Surrogate-model predictions

1. hexagonal YCu5 (10-10)/monoclinic CuAl (10-1) junction: ML-r2SCAN+rVV10 work of separation 3.25 J/m^2
2. I4/mmm TiH2(112) on P4/nmm Ta2Se(001): ML-r2SCAN+rVV10 work of separation 1 J/m^2
3. R-3m PtCoO2(0001) on Pnma LaBO3(100): ML-r2SCAN+rVV10 (remark: this method failed a lab check: work of separation) work of separation 2.39 J/m^2
4. P63/mmc Er(10-11) on Im-3m Mo(100): ML-r2SCAN+rVV10 work of separation 3.71 J/m^2
5. R-3m GeSb2Te4(0001) on Fm-3m RbI(100): ML-r2SCAN+rVV10 work of separation 0.21 J/m^2
6. orthorhombic FeAl6 (001)/pyrochlore Bi2Ru2O7 (111) junction: ML-r2SCAN+rVV10 work of separation 3.31 J/m^2
7. cubic Mg2Sn (110)/cubic Tl2PtCl6 (100) junction: ML-r2SCAN+rVV10 work of separation 0.78 J/m^2
8. Fm-3m Pt(110) on C2/c SrGa4O7(001): ML-r2SCAN+rVV10 (remark: this method failed a lab check: work of separation) work of separation 2.04 J/m^2
9. Li (110) on a TaC (001) (rock salt structure) substrate: ML-r2SCAN+rVV10 (remark: this method has passed no lab check, and failed one on pairs that react) work of separation 1.79 J/m^2
10. orthorhombic RuAs2 (010)/pyrite-type PtAs2 (110) junction: ML-r2SCAN+rVV10 work of separation 1.56 J/m^2
11. orthorhombic TlAgTe (001)/trigonal BaMg2Sb2 (10-11) junction: ML-r2SCAN+rVV10 work of separation 0.67 J/m^2
12. P-421c Pd4Se(110) on Cmcm TaB(111): ML-r2SCAN+rVV10 work of separation 4.67 J/m^2
13. P21/c Pd7Se2(001) on P-43m Cu3VSe4(100): ML-r2SCAN+rVV10 (remark: this method failed a lab check: work of separation) work of separation 1.43 J/m^2
14. L21 Co2MnAl (111)/tetragonal TlInSe2 (100) junction: ML-r2SCAN+rVV10 (remark: this method failed a lab check: work of separation) work of separation 1.81 J/m^2
15. P63mc CdS(10-10) on Fm-3m PbS(100): ML-r2SCAN+rVV10 work of separation 0.46 J/m^2
16. fcc Co (111)/rhombohedral B13C2 (0001) junction: ML-r2SCAN+rVV10 work of separation 4.11 J/m^2
17. fcc Ac (110)/antiperovskite Ti3InN (110) junction: ML-r2SCAN+rVV10 work of separation 2.64 J/m^2
18. C15 NdPt2 (100)/cubic BaSe (100) junction: ML-r2SCAN+rVV10 (remark: this method failed a lab check: work of separation) work of separation 1.11 J/m^2
19. hexagonal ZrNi3 (0001)/rhombohedral LaAlO3 (10-11) junction: ML-r2SCAN+rVV10 (remark: this method failed a lab check: work of separation) work of separation 1.72 J/m^2
20. rutile RuO2 (101)/fcc Pd (100) junction: ML-r2SCAN+rVV10 work of separation 2.32 J/m^2
21. chalcopyrite MgGeP2 (100)/rhombohedral CaSnF6 (01-12) junction: ML-r2SCAN+rVV10 work of separation 0.75 J/m^2
22. cubic Nb3Pt (111)/C15 MgCu2 (111) junction: ML-r2SCAN+rVV10 work of separation 3.49 J/m^2
23. hexagonal WC (11-20)/cubic SrCl2 (110) junction: ML-r2SCAN+rVV10 (remark: this method failed a lab check: work of separation) work of separation 1.08 J/m^2
24. WC-type MoP (10-10)/monoclinic TaAs2 (10-1) junction: ML-r2SCAN+rVV10 work of separation 1.22 J/m^2